Surrogate-model predictions

Mn2Au (001) (I4/mmm) on a Ru (0001) (P63/mmc) substrate by ML-predicted r²SCAN+rVV10 → work of separation W_sep 3.98 J m⁻²
C2/m TaSb2(10-1) on Fm-3m VN(100) by ML-predicted r²SCAN+rVV10 → work of separation W_sep 1.1 J m⁻²
Nb3Sn (110) (Pm-3n) on a ZrTe (10-10) (P-6m2) substrate by ML-predicted r²SCAN+rVV10 → work of separation W_sep 1.84 J m⁻²
Sr2Nb5O9 (001) (P4/mmm) on a MgAu (110) (Pm-3m) substrate by ML-predicted r²SCAN+rVV10 → work of separation W_sep 1.15 J m⁻²
Fe (111) (Im-3m) on a LaSn3 (110) (Pm-3m) substrate by ML-predicted r²SCAN+rVV10 → work of separation W_sep 2.67 J m⁻²
Pt (111) (Fm-3m) on a Co2MnAl (100) (Fm-3m) substrate by ML-predicted r²SCAN+rVV10 → work of separation W_sep 5.32 J m⁻²
Li2O (111) (Fm-3m) on a ZnS (10-10) (P63mc) [4H polytype] substrate by ML-predicted r²SCAN+rVV10 → work of separation W_sep 0.51 J m⁻²
P-3m1 Zr5Te6(10-10) on P6/mmm YSi2(11-20) by ML-predicted r²SCAN+rVV10 → work of separation W_sep 1.09 J m⁻²
Pm-3m YbHg(111) on Immm Ti3B4(001) by ML-predicted r²SCAN+rVV10 → work of separation W_sep 2.06 J m⁻²
MgCu2 (110) (Fd-3m) on a Li (110) (Im-3m) substrate by ML-predicted r²SCAN+rVV10 → work of separation W_sep 2.07 J m⁻²
CuAlS2 (101) (I-42d) on a PtS (110) (P42/mmc) substrate by ML-predicted r²SCAN+rVV10 → work of separation W_sep 1.24 J m⁻²
P63/mmc NiSb(0001) on Fm-3m Ir(110) by ML-predicted r²SCAN+rVV10 → work of separation W_sep 4.43 J m⁻²
MoGe2 (001) (Pnma) on a CaGa2As2 (11-20) (R-3m) substrate by ML-predicted r²SCAN+rVV10 (remark: this method failed a lab check: work of separation) → work of separation W_sep 1.7 J m⁻²
P6222 NbGe2(10-11) on P63/mmc Os(10-10) by ML-predicted r²SCAN+rVV10 → work of separation W_sep 4.15 J m⁻²
Ta2C (0001) (P-3m1) on a SnF4 (001) (I4/mmm) substrate by ML-predicted r²SCAN+rVV10 (remark: this method failed a lab check: work of separation) → work of separation W_sep 1.82 J m⁻²
Fm-3m ZrC(100) on Pm-3m TbMg(110) by ML-predicted r²SCAN+rVV10 → work of separation W_sep 2.08 J m⁻²
IrSi (011) (Pnma) on a LaRu2 (100) (Fd-3m) substrate by ML-predicted r²SCAN+rVV10 → work of separation W_sep 3.55 J m⁻²
YZn (110) (Pm-3m) on a ScPd3 (110) (Pm-3m) substrate by ML-predicted r²SCAN+rVV10 → work of separation W_sep 3.71 J m⁻²
Pm (0001) (P63/mmc) on a LaMg2 (110) (Fd-3m) substrate by ML-predicted r²SCAN+rVV10 → work of separation W_sep 1.91 J m⁻²
Pm-3m Pd3Sn(111) on Im-3m Na(110) by ML-predicted r²SCAN+rVV10 → work of separation W_sep 1.47 J m⁻²
R-3m Bi(01-12) on P42/mnm SnO2(110) by ML-predicted r²SCAN+rVV10 (remark: this method failed a lab check: work of separation) → work of separation W_sep 1.1 J m⁻²
Sr2SnS4 (100) (Ama2) on a CdS (110) (F-43m) substrate by ML-predicted r²SCAN+rVV10 → work of separation W_sep 0.8 J m⁻²
Fm-3m Ir(110) on Ibam SiS2(010) by ML-predicted r²SCAN+rVV10 (remark: this method failed a lab check: work of separation) → work of separation W_sep 1.33 J m⁻²
PdSi (011) (Pnma) on a SiO2 (10-10) (P3221) substrate by ML-predicted r²SCAN+rVV10 (remark: this method failed a lab check: work of separation) → work of separation W_sep 2.54 J m⁻²